Estimates, from a fitted model

# ML-estimated hardness [gigapascals]; ML-estimated atomic volume Ω [Å³]
Cs2Se2 = 0.63 44
Ti5SiGe2 = 11.8 16.0
Fe3C2 = 13.2 9.0
Ti0.09W0.91C (No. 225) = 29.7 10.5
Tl9FeTe6 = 0.85 31
LaSi6 = 7.5 20
Ti2TeN2 = 6.6 14.6
FeCoNiC = 5.8 9.8
ZrTiC3W = 27.5 11.1
Mo5SnP2 = 9.4 15.2
Mn5GeB2 = 10.5 10.6
Zr2Sm2S7 = 3.82 22
Ni3Co3Cr3Nb (No. 225) = 4.05 11.9
Tl2S3 (thallium(III) sulfide) (No. 206) = 0.68 26
Cu1.1Pt0.83Pd0.14Bi0.776Cr0.194S2.96 = 1.74 19.9
N5Ge3 = 25.3 9.6
SiN0.099C0.891 = 26.4 10.6
Si2V5 (No. 15) = 12.9 13.2
PtP = 8.5 15.7
Cr2.66Rh4.5Co0.5B2 = 7.3 11.8
Ta0.89Re0.11 = 4.44 17.7
AlNb2O = 9.2 14.0
CdAg2Ge = 1.73 18.1